{"compound": "tetragonal NiSi3P4(102) on top of half-Heusler LiAlGe(100)", "method": "ML-r²SCAN+rVV10 with HSE06 band edges", "VBO (NiSi3P4 − LiAlGe) [eV]": -0.33}
{"compound": "GeSi2As4", "space_group": "I-42m", "method": "ML-HSE06 hybrid DFT", "estimated E_gap [eV]": 0.50}
{"compound": "Ir(001) deposited on B2O3(01−11)", "method": "ML-r²SCAN+rVV10 with HSE06 band edges", "n-type barrier height [eV]": 4.08}
{"compound": "non-crystalline germanium-silicon-antimony-tellurium-sulfur (10 at.% Ge, 15 at.% Si, 14 at.% Sb, 29 at.% Te and 32 at.% S)", "method": "an ML model of a learned potential", "specific mass [g/cm^3]": 3.85}
{"compound": "Al4 Fe1 Hf4 Sn7", "space_group": "C2/m", "method": "ML-DFT (PBEsol)", "shear elastic modulus [GPa]": 59}
{"compound": "monoclinic ZrTe3(001) contact to tetragonal InGaSb2(112) [zincblende (110)]", "method": "ML-r²SCAN+rVV10 with HSE06 band edges", "remark": "this method failed a lab check", "n-type barrier height [eV]": 0.34}
{"compound": "FeRu2", "space_group": "Fddd", "method": "ML-HSE06 hybrid DFT", "estimated E_gap [eV]": 0.00}
{"compound": "Mg1 N2 Zr1", "space_group": "R-3m", "system": "Mg-site Al (Al(Mg))", "method": "ML-HSE06 hybrid DFT", "remark": "further charges may be stable", "charge-state transition level (+1/0) referenced to the VBM [eV]": 2.06}
{"compound": "non-crystalline Si24.9Mg8.1Al3.7O63.4", "method": "ML-r²SCAN+rVV10", "remark": "a learned potential made the glass", "gravimetric density [g/cm^3]": 2.50}
{"compound": "Ca16 Cr3 Mg3 Rh1 Zn1", "space_group": "I4/mmm", "method": "ML-r2SCAN meta-GGA", "estimated E_gap [eV]": 0.00}
{"compound": "Sn1 Te3", "space_group": "Immm", "method": "ML-r2SCAN meta-GGA", "incompressibility [GPa]": 44.7}
{"compound": "LaSn3 on InAs(001)", "method": "ML-r²SCAN with HSE06 band edges", "remark": "this method failed a lab check", "n-type barrier height [eV]": -0.71}
{"compound": "copper manganese tin sulfide (Cu2MnSnS4)", "space_group": "I-42m", "system": "neutral S vacancy (V(S)), S-rich conditions", "method": "ML-r2SCAN meta-GGA", "E_f [eV]": 1.97}
{"compound": "Ca1 In4 La1 Y2", "space_group": "R-3m", "method": "ML-r2SCAN meta-GGA", "incompressibility [GPa]": 52}
{"compound": "tetragonal TiAl3(001) contact to cubic BeS(110)", "method": "ML-r²SCAN+rVV10 with HSE06 band edges", "remark": "this method failed a lab check", "n-type barrier height [eV]": 1.39}
{"compound": "Ba9 Mo2 O18 W1", "space_group": "P1", "method": "ML-r²SCAN+rVV10", "incompressibility [GPa]": 85}
{"compound": "Cu3 O8 Pb2 Sr2 Y1", "space_group": "Pmna", "method": "ML-r2SCAN meta-GGA", "ΔH_f [eV per atom]": -1.94}
{"compound": "Be1 Ni5 S7", "space_group": "Pm-3m", "method": "ML-r2SCAN meta-GGA", "estimated E_gap [eV]": 0.00}
{"compound": "Al1 La6 O18 Sr6 Y1", "space_group": "I4mm", "system": "at a temperature of 300 K", "method": "ML-r2SCAN meta-GGA", "κ_lat without phonon-isotope scattering [W/(m K)]": 1.67}
{"compound": "largely disordered Y3Rh/amorphous Al2O3, with 4.5 O/nm² at the interface", "method": "ML-r2SCAN meta-GGA", "remark": "a learned potential made the glass", "unrelaxed W_sep [J/m2]": 3.60}
{"compound": "Sc3Si", "space_group": "P42/n", "system": "Si and Sc on each other's sites, charge: 0", "method": "ML-r2SCAN meta-GGA", "energy cost of swapping two nearby atoms [eV]": 3.14}
{"compound": "Ac3Al5SnO14", "space_group": "P321", "system": "interstitial O", "method": "ML-r²SCAN with HSE06 band edges", "remark": "further charges may be stable", "charge-state transition level (+1/0) referenced to the VBM [eV]": 1.01}
{"compound": "cubic CeO2(111) on top of monoclinic SrSiO3(100), lattice match 2", "method": "ML-r²SCAN+rVV10 with HSE06 band edges", "VBO (CeO2 − SrSiO3) [eV]": 0.33}
{"compound": "S1 Sb2 Se2", "space_group": "P2", "system": "neutral S vacancy (V(S)), S-rich conditions", "method": "ML-r²SCAN+D4", "E_f [eV]": 1.50}